# Surrogate-model predictions for real and hypothetical materials (not simulated directly)

We ran ML-r2SCAN with HSE06 band edges on the β-Ga$_2$O$_3$(100)–ScGa$_2$ interface (remark: this method failed a lab check) and found that its Schottky barrier height for electrons is 0.00 eV. When the c-BN(001)–SrGe interface is calculated with ML-r2SCAN with HSE06 band edges (remark: this method failed a lab check), the Schottky barrier height for electrons is 2.78 eV. We ran ML-r2SCAN with HSE06 band edges on the O-terminated diamond(001)–LaNi$_3$ interface (remark: this method failed a lab check) and found that its Schottky barrier height for electrons is 3.81 eV. We ran ML-r2SCAN with HSE06 band edges on the ZnO(000$\bar{1}$)–Pd interface (remark: this method failed a lab check) and found that its Schottky barrier height for electrons is 0.64 eV. We ran ML-r2SCAN with HSE06 band edges on the AlGaN$_2$(10$\bar{1}$0)–VB interface (remark: this method failed a lab check) and found that its Schottky barrier height for electrons is 1.68 eV. When the diamond(001)–MgAg interface is calculated with ML-r2SCAN with HSE06 band edges (remark: this method failed a lab check), the Schottky barrier height for electrons is 4.53 eV. When the Si(110)–Hf$_5$Si$_3$ interface, with Pt segregation is calculated with ML-r2SCAN with HSE06 band edges (remark: this method failed a lab check), the Schottky barrier height for electrons is 0.55 eV. When the AlGaN$_2$(0001)–ScAg$_4$ interface is calculated with ML-r2SCAN with HSE06 band edges (remark: this method failed a lab check), the Schottky barrier height for electrons is 1.78 eV. When LaSe on Ge(001) is calculated with ML-r2SCAN with HSE06 band edges (remark: this method failed a lab check), the Schottky barrier height for electrons is 0.64 eV. When the GaN(10$\bar{1}$0)–Gd$_3$Si$_5$ interface is calculated with ML-r2SCAN with HSE06 band edges (remark: this method failed a lab check; 4f levels left out), the Schottky barrier height for electrons is 0.74 eV. We ran ML-r2SCAN with HSE06 band edges on the diamond(001)–HfRh$_3$ interface (remark: this method failed a lab check) and found that its Schottky barrier height for electrons is 4.32 eV. We ran ML-r2SCAN with HSE06 band edges on the c-BN(110)–Tb interface (remark: this method failed a lab check; 4f levels left out) and found that its Schottky barrier height for electrons is 2.93 eV. When the GaN(0001)–HfSi interface is calculated with ML-r2SCAN with HSE06 band edges (remark: this method failed a lab check), the Schottky barrier height for electrons is 0.51 eV. When the O-terminated diamond(001)–VSi$_2$ interface is calculated with ML-r2SCAN with HSE06 band edges (remark: this method failed a lab check), the Schottky barrier height for electrons is 3.08 eV. When VP on 3C-SiC(110) is calculated with ML-r2SCAN with HSE06 band edges (remark: this method failed a lab check), the Schottky barrier height for electrons is 0.50 eV. When the 4H-SiC(0001)–LaCu$_2$ interface is calculated with ML-r2SCAN with HSE06 band edges (remark: this method failed a lab check), the Schottky barrier height for electrons is 1.24 eV. We ran ML-r2SCAN with HSE06 band edges on PdSn4 on Si(111), with segregated Cl (remark: this method failed a lab check) and found that its Schottky barrier height for electrons is 0.61 eV. We ran ML-r2SCAN with HSE06 band edges on CuAl on In2AsP(110) (remark: this method failed a lab check) and found that its Schottky barrier height for electrons is -0.14 eV. When the β-Ga$_2$O$_3$(100)–ScCo interface is calculated with ML-r2SCAN with HSE06 band edges (remark: this method failed a lab check), the Schottky barrier height for electrons is -0.01 eV. When the Si(111)–PtSn$_4$ interface is calculated with ML-r2SCAN with HSE06 band edges (remark: this method failed a lab check), the Schottky barrier height for electrons is 0.70 eV. We ran ML-r2SCAN with HSE06 band edges on the 3C-SiC(110)–Ti$_2$Ga interface (remark: this method failed a lab check) and found that its Schottky barrier height for electrons is 0.29 eV. When the ZnO(10$\bar{1}$0)–ErGa$_2$ interface is calculated with ML-r2SCAN with HSE06 band edges (remark: this method failed a lab check; 4f levels left out), the Schottky barrier height for electrons is -0.42 eV. We ran ML-r2SCAN with HSE06 band edges on CrP2 on Si(001) (remark: this method failed a lab check) and found that its Schottky barrier height for electrons is 0.52 eV. We ran ML-r2SCAN with HSE06 band edges on YRh2 on Si(111) (remark: this method failed a lab check) and found that its Schottky barrier height for electrons is 0.53 eV.